monoclinic BeZnGa₂As₂S₂(011) surface in P2 | ML-r²SCAN | surface energy γ 0.64 J/m²
tetragonal YAg₂Ga₂(104) surface in P4/nmm | ML-r²SCAN | surface energy γ 1.06 J/m²